| formula | symmetry | method | estimated Eg [eV] |
|---|---|---|---|
| SnAlTl₂O₆ | R3 | ML-DFT-HSE06 | 0.5 |
| NaGaH3 | C2/m | ML-DFT-HSE06 | 4.1 |
| Mg2PtO4 | I-42d | ML-DFT-HSE06 | 3.5 |
| BeLi₂SiS₄ | I4̄2m | ML-DD-r2SCANH with spin-orbit coupling | 4.7 |
| AlBe₃Cu₃SiTe₈ | P4̄ | ML-DFT-HSE06 | 1.2 |
| BiAsCS₂ | C2/m | ML-DFT-HSE06 | 0.9 |
| Y4PoH8Se | Cm | ML-DFT-HSE06 | 1.7 |
| PaCa₂Tl₃Te₆ | C2/m | ML-DFT-HSE06 | 1.4 |
| Na₂Ge₂O₅ | I4₁ | ML-DFT-HSE06 | 4.7 |
| Cd₃Sc₇CsTe₁₃Se | R3 | ML-DFT-HSE06 | 1.4 |
| ordered Mg₀.₂Zn₀.₆Hg₀.₂Te | P3m1 | ML-DFT-HSE06 | 1.5 |
| CrGaZnO₄ | Imma | ML-DFT-HSE06 | 4.4 |
| Zr₃Bi₄O₁₂ | I4/mmm | ML-GW (G0W0 from r2SCAN) | 3.0 |
| Hg₄CrZn₂Mg₃O₁₂ | P3 | ML-DFT-HSE06 | 2.1 |
| H₂Te₂O₃Fe₄ | Fdd2 | ML-DFT-HSE06 | 1.3 |
| HfInSr₂S₅ | P2/c | ML-DFT-HSE06 | 0.1 |
| ordered Sn₀.₂₅Ge₀.₂₅Si₀.₅ | Ima2 | ML-DFT-HSE06 | 0.8 |
| Ni₁₀Co₃As₂S₃₀ | P2₁/c | ML-DD-r2SCANH with spin-orbit coupling | 0.7 |
| LiBaInS3 | Cmcm | ML-DFT-HSE06 | 2.5 |
| Cd₂SiAs₄ | I4̄ | ML-DFT-HSE06 | 1.1 |
| BNbO₄ | C2/c | ML-DFT-HSE06 | 4.5 |
| Ti₁₂La₁₄O₄₅ | P3̄ | ML-DFT-HSE06 | 4.2 |
| Ca9As2Se6 | P-31m | ML-DFT-HSE06 | 1.6 |
| Tl2SnTe | I-42d | ML-HSE06+D3 | 0.0 |
| AlCd₂AgSe₄ | Pmn2₁ | ML-DFT-HSE06 | 1.9 |
| Cs₂PtC₄N₄Cl₂ | P1̄ | ML-GW (G0W0 from HSE06) | 6.1 |
| ordered Ca₀.₅Sr₀.₅Mg₂N₂ | P3̄m1 | ML-DFT-HSE06 | 2.9 |
| Co₂BaGe₃ | P2₁/c | ML-GW (G0W0 from HSE06) | 0.2 |
| Al₃Y₃Ac₃LiSe₁₄ | P3 | ML-evGW0 | 3.6 |
| As3H3F3LiZrO3S | P21/c | ML-DFT-HSE06 | 3.8 |
| CsTaP₂O₈ | C2/m | ML-DFT-HSE06 | 5.0 |
| Cu₂Bi₂P₃O | P4/nmm | ML-DFT-HSE06 | 0.0 |